Estimated by a model fitted to DFT

Task: estimate the ML-r2SCAN+rVV10 result for a monoclinic MoO₂ (10-1)/CaCd₂Sb₂ (10-11) junction (remark: this method failed a lab check: work of separation).
Answer: work of separation 0.81 J m⁻²

Task: estimate the ML-r2SCAN+rVV10 result for Cmc21 WP2(010) on P63/mmc Re(10-10).
Answer: work of separation 3.25 J m⁻²

Task: estimate the ML-r2SCAN+rVV10 result for a Na₂PtO₂ (001)/BeO (11-20) junction.
Answer: work of separation 0.56 J m⁻²

Task: estimate the ML-r2SCAN+rVV10 result for P6/mmm ZrB2(10-11) on P63/mmc NbSe2(0001).
Answer: work of separation 1.62 J m⁻²

Task: estimate the ML-r2SCAN+rVV10 result for a monoclinic BiVO₄ (110)/KF (100) junction.
Answer: work of separation 0.33 J m⁻²

Q: What does ML-r2SCAN+rVV10 give for a NbGe₂ (0001)/ε-GaSe (0001) junction (remark: this method failed a lab check: work of separation)?
A: The work of separation is 0.6 J m⁻².

Q: What does ML-r2SCAN+rVV10 give for a tetragonal MoO₂ (001)/Sc₂O₃ (100) junction (remark: this method failed a lab check: work of separation)?
A: The work of separation is 1.9 J m⁻².

Task: estimate the ML-r2SCAN+rVV10 result for Pnma NiSi(001) on I4/mmm Na2HgO2(001) (remark: this method failed a lab check: work of separation).
Answer: work of separation 2.22 J m⁻²

Task: estimate the ML-r2SCAN+rVV10 result for P63/mmc Ru(0001) on Fm-3m LaMg3(111).
Answer: work of separation 3.31 J m⁻²

Q: What does ML-r2SCAN+rVV10 give for an Ir (110)/ZrRh₃ (100) junction?
A: The work of separation is 5.27 J m⁻².

Task: estimate the ML-r2SCAN+rVV10 result for a NbSi₂ (0001)/NaHF₂ (01-12) junction (remark: this method failed a lab check: work of separation).
Answer: work of separation 0.81 J m⁻²

Task: estimate the ML-r2SCAN+rVV10 result for an Y₅Si₃ (0001)/hexagonal CdSe (0001)B junction (remark: this method failed a lab check: work of separation).
Answer: work of separation 1.86 J m⁻²

Task: estimate the ML-r2SCAN+rVV10 result for a HoMg (100)/Mo₂B (001) junction.
Answer: work of separation 3.74 J m⁻²

Task: estimate the ML-r2SCAN+rVV10 result for a PtTe₂ (0001)/Cu (100) junction.
Answer: work of separation 1.49 J m⁻²

Task: estimate the ML-r2SCAN+rVV10 result for a VB₂ (10-11)/PrH₂ (110) junction.
Answer: work of separation 1.85 J m⁻²

Task: estimate the ML-r2SCAN+rVV10 result for a ScGe (010)/PtSn₂ (110) junction.
Answer: work of separation 1.61 J m⁻²

Task: estimate the ML-r2SCAN+rVV10 result for a Pt₂Si (101)/CeO₂ (110) junction (remark: this method failed a lab check: work of separation).
Answer: work of separation 1.1 J m⁻²

Q: What does ML-r2SCAN+rVV10 give for a Ti₃Al (0001)/Si (111) junction (remark: this method failed a lab check: work of separation)?
A: The work of separation is 3.61 J m⁻².

Task: estimate the ML-r2SCAN+rVV10 result for a Ge (111)/tetragonal BaTiO₃ (100) junction.
Answer: work of separation 0.93 J m⁻²

Task: estimate the ML-r2SCAN+rVV10 result for Fm-3m Pt(111) on Pm-3m ErMg(100).
Answer: work of separation 4.98 J m⁻²

Q: What does ML-r2SCAN+rVV10 give for a HfB₂ (11-20)/Nb₃Au (100) junction?
A: The work of separation is 4.95 J m⁻².

Task: estimate the ML-r2SCAN+rVV10 result for a ZnSnSb₂ (110)/CdTe (110) junction.
Answer: work of separation 0.92 J m⁻²

Task: estimate the ML-r2SCAN+rVV10 result for a DyH₂ (110)/CuGaTe₂ (110) junction (remark: this method failed a lab check: work of separation).
Answer: work of separation 1.09 J m⁻²

Task: estimate the ML-r2SCAN+rVV10 result for an AgI (100)/Ca₄As₂O (001) junction.
Answer: work of separation 0.79 J m⁻²